These calculated values have been blurred a little, so none is exact.

Note that the approximate HSE06 transition level below conduction band (+2/+1) for Al on Hf's site next to Y on Hf's site in HfO2 (Pca21) (remark: the host may rearrange around Al_Hf–Y_Hf(+2); the host may rearrange around Al_Hf–Y_Hf(+1)) is 5.97 eV.
We report the approximate HSE06 transition level below conduction band (-3/-4) for Si on Hf's site next to a vacancy of Hf in monoclinic HfO2 (P21/c) (remark: Si_Hf–v_Hf(-4) may not be converged; Si_Hf–v_Hf can rearrange into a lower defect) as about 3.63 eV.
Approximate HSE06 predicts the transition level below conduction band (+1/0) for the niobium-indium pair (Nb_Sn–In_Sn) in rutile tin dioxide (P4_2/mnm, #136) to be 2.5 eV.
This section concerns the hafnium-germanium pair (Hf_Al–Ge_Al) in alpha-alumina (R-3c, #167), whose transition level below conduction band (+2/0) in approximate HSE06 is about 4.17 eV.
For B on C's site next to interstitial H in C (Fd-3m), the transition level below conduction band (-1/-2) at the approximate HSE06 level of theory is 0.35 eV.
The predicted transition level below conduction band (0/-1) for the vacancy-arsenic pair (V_Si–As_Si) in zinc-blende Si0.5Ge0.5 (F-43m, #216, modeled as an ordered alloy) (remark: As_Si–v_Si(0) can rearrange into a lower defect; As_Si–v_Si(-1) can rearrange into a lower defect), using approximate HSE06, is about 0.2 eV.
At the approximate HSE06 level, the transition level below conduction band (+1/0) for the vacancy-iron pair (V_Ga–Fe_Ga) in gallium nitride is 2.64 eV.
This section concerns Li on Ga's site next to interstitial Li in wurtzite GaN (P63mc), whose transition level below conduction band (0/-1) in approximate HSE06 is 2.75 eV.
For Al on Si's site next to Ga on Si's site in alpha-quartz SiO2 (P3221), the transition level below conduction band (0/-1) expected from approximate HSE06 is 6.2 eV.
The transition level below conduction band (+2/+1) for N on O's site next to Y on Zr's site in HfZrO4 (Pc, an ordered alloy), according to approximate HSE06, is 3.85 eV.
The predicted transition level below conduction band (0/-1) for C on Si's site next to interstitial C in 4H-SiC (P63mc), using approximate HSE06, is -0.35 eV.
In the case of Be on In's site next to Mg on In's site in zinc-blende InP (F-43m), the transition level below conduction band (0/-2) from approximate HSE06 is 1.05 eV.
Evaluating the transition level below conduction band (+2/0) for the germanium-chlorine pair (Ge_Al–Cl_O) in alpha-alumina (R-3c, #167) with approximate HSE06 gives 3.53 eV.
Approximate HSE06 transition level below conduction band (-3/-4) for the yttrium-carbon pair (Y_Al–C_Al) in corundum (alumina) (remark: C_Al–Y_Al(-3) can rearrange into a lower defect; C_Al–Y_Al(-3) is lower with its parts further apart; C_Al–Y_Al(-3) has rearranged away from the named sites; C_Al–Y_Al(-4) has rearranged away from the named sites; the host may rearrange around C_Al–Y_Al(-4)): about 1.37 eV.
